- CsI·2H2O (P-1, #2): ML-r2SCAN and r2SCAN+rVV10 static ε_r 5.78
- Ag(SeO3)F (P21/m, #11): ML-r²SCAN static ε_r 7.7
- Sc2Ti2GeO9 (Immm, #71): ML-r²SCAN static ε_r 63.3
- SrSc2Te4 (Pnma, #62): ML-r²SCAN static ε_r 19.4
- Ba2K2SSeF2 (P4mm, #99): ML-r²SCAN static ε_r 10.4
- TiFeCuBiO6 (P-1): ML-r2SCAN+U, with HSE06's ε∞ static ε_r 34.4
- CoSi(BO3)2 (R-3, #148): ML-r2SCAN+U and HSE06 static ε_r 8.1
- BaVF6 (P-1, #2): ML-r2SCAN+U and HSE06 static ε_r 10.5